Estimates, from a fitted model

For each compound: ML-estimated bandgap [eV]; ML-estimated shear modulus μ [GPa]
Li0.5GePb1.68Mg0.07S4, 2.05, 17.1
PdCs2I9Cl3, 1.20, 4.66
Zr2LaNaS6, 1.88, 26.6
Rb2ZrPt3Se6, 1.14, 14.1
Bi13Rb9Se24, 0.81, 17.5
Na0.1Sn0.9S, 1.30, 16.8
K0.5Na0.5AuI4O12, 2.65, 14.6
La3WCl2.7F0.3O6, 3.90, 43.2
KCeS3, 2.24, 18.5
In2Cu2GeSe6, 1.28, 20.9
RbGa0.3Al0.7Se2, 2.97, 9.9
Ge0.35Sn0.65Sb4Te7, 0.35, 18.3
Ni2Mo3O6S2, 1.32, 56
Si2SnCl10, 4.67, 4.98
PrIn3Se6, 0.99, 21.9
Ag6C2SeO, 1.04, 18.9
BrOF, 3.10, 9.0
Cu0.2F2Mg0.8, 4.85, 52
Ba3GdDyP4S16, 3.38, 16.8
Li3PW3O13, 3.91, 35.6
KCsP2S8, 2.99, 7.3
BiDyO8P2, 4.40, 48.3
Tl0.99K0.01GaO2, 3.20, 26.7
Ce3GaCuSe2.1S4.9, 1.86, 30.6